Approximate values: calculated results with some random noise added.

Q: What is the approximate r2SCAN+rVV10 with HSE06 band edges electron barrier for the CoPt(001)/RbGeI3(100) interface (remark: this method failed a lab check: a barrier's change between two metals on one substrate)? A: 0.31 eV.
Approximate LDA (Quantum ESPRESSO, on a learned potential's structure) | the O-doped Σ3(112) Mo grain boundary (2-fold supercell, one O in interstice 2, one substituting for Mo at the compact site) | segregation energy per defect | -1.43 eV
For Pb in place of Si at the interface of GaP on Si(001) (1.69×10¹⁴ per cm²), the approximate r²SCAN shift of the band offsets (GaP less Si) is about 0.1 eV.
We report the approximate r²SCAN top of the highest hop in which the guest moves for diffusion of germanium-site arsenic via germanium vacancies in germanium (Fd-3m, #227, diamond-cubic, -2 charge state, unpaired electrons: 1) (remark: At the lowest form or the saddle a carrier is only weakly bound, and spreads over much of the supercell; The program warned of excitonic_instability at the lowest form or on the highest hop, so an electronic state may not be the lowest) as 0.29 eV.
In approximate r²SCAN, the lowest energy found relative to the nearest pair (charge +1, 4.4 Å apart) associated with Si on C's site next to vanadium (V, which isn't a vacancy) on Si's site in 4H-SiC (P63mc) is 1.05 eV.
